According to ML-DFT-r2SCAN, MgPtMoO6 (space group P42nm) has a splitting of the top two valence bands of 0.012 eV. According to ML-r²SCAN+rVV10, Si17H12ClNO2 (space group #2) has a splitting of the top two valence bands of 0.027 eV. At the ML-r²SCAN+rVV10 level, Tl2Ti2O5 (space group #12) shows a splitting of the top two valence bands of 0.396 eV. According to ML-r²SCAN+rVV10, Ga2Te2ClBr (space group #8) has a splitting of the top two valence bands of 0.157 eV. According to ML-DFT-r2SCAN, Ca2AgSbTe4 (space group #42) has a splitting of the top two valence bands of 0.463 eV. According to ML-DFT-r2SCAN, CaSrTi2O6 (space group C2/c) has a splitting of the top two valence bands of 0.050 eV. At the ML-r²SCAN+rVV10 level, Sr2BiAlS5 (space group Cmc21) shows a splitting of the top two valence bands of 0.116 eV. According to ML-DFT-r2SCAN, KUAsO6 (space group #14) has a splitting of the top two valence bands of 0.001 eV.